Rough figures, taken from calculations and perturbed at random

crystal	symmetry	system	theory	remark	result
hexagonal GaN	-	nearest-neighbour pair of a single Mn atom replacing Ga and the Ga vacancy	approximate HSE06	-	association energy for Mn_Ga(+1) + v_Ga(+1) → Mn_Ga–v_Ga(+2) 0.58 eV
o-HfO2	Pca21	La on Hf's site next to a vacancy of O	approximate HSE06	-	energy released by the reaction La_Hf(-1) + v_O(+2) → La_Hf–v_O(+1) 1.35 eV
α-Al2O3	-	substitutional Hf on the Al site with substitutional Ga on the Al site as its nearest neighbour	approximate HSE06	some electrons of Ga_Al–Hf_Al(-3) may be the host's own; some electrons of Ga_Al(-2) may be the host's own	binding energy (positive if they attract) (Ga_Al(-2) + Hf_Al(-1) → Ga_Al–Hf_Al(-3)) 0.5 eV